Machine-learning estimates, not calculations

Within ML-predicted r²SCAN+rVV10, Pm-3m LaSn3(110) on P-4m2 AlInAs2(112) [zincblende (110)] (remark: this method failed a lab check: work of separation) is found to have a work of separation per unit area of 1.01 J/m². Within ML-predicted r²SCAN+rVV10, Pm-3m LaCd(100) on Cmcm BaCu4S3(010) (remark: this method failed a lab check: work of separation) is found to have a work of separation per unit area of 1.5 J/m². Within ML-predicted r²SCAN+rVV10, molybdenum disulfide (0001) [P6_3/mmc] covered by Y5Ge3(10-10) [P6_3/mcm] (remark: this method failed a lab check: work of separation) is found to have a work of separation per unit area of 1.57 J/m². Within ML-predicted r²SCAN+rVV10, P63/mmc Nd(0001) on P-4m2 HgCdTe2(100) [zincblende (110)] (remark: this method failed a lab check: work of separation) is found to have a work of separation per unit area of 1.84 J/m². Within ML-predicted r²SCAN+rVV10, Sr3As4(010) [Fdd2] covered by iridium(110) [Fm-3m] (remark: this method failed a lab check: work of separation) is found to have a work of separation per unit area of 2.69 J/m². Within ML-predicted r²SCAN+rVV10, yttrium monosilicide (010) [Cmcm] covered by nickel disilicide (110) [Fm-3m] is found to have a work of separation per unit area of 2.13 J/m². neodymium oxyselenide (0001) [P-3m1] covered by barium trisulfide (001) [P-42_1m] was studied in ML-predicted r²SCAN+rVV10, where its work of separation per unit area equals 0.56 J/m². Within ML-predicted r²SCAN+rVV10, indium nitride (0001)B [P6_3mc] covered by magnesium silicide (111) [Fm-3m] is found to have a work of separation per unit area of 1.93 J/m². titanium dioxide (110) [P4_2/mnm] covered by zinc fluoride (110) [P4_2/mnm] was studied in ML-predicted r²SCAN+rVV10, where its work of separation per unit area equals 0.44 J/m². Within ML-predicted r²SCAN+rVV10, La(001) on Ti5Si3(10−10) (Mn5Si3 structure) (remark: this method has passed no lab check, and failed one on pairs that react) is found to have an interface separation energy of 2.42 J/m². CaSnF6(01-12) [R-3] covered by LaMg2(111) [Fd-3m] was studied in ML-predicted r²SCAN+rVV10 (remark: this method failed a lab check: work of separation), where its work of separation per unit area equals 3.39 J/m². Within ML-predicted r²SCAN+rVV10, aluminum antimonide (111)B [F-43m] covered by trinickel boride (010) [Pnma] (remark: this method failed a lab check: work of separation) is found to have a work of separation per unit area of 2.83 J/m².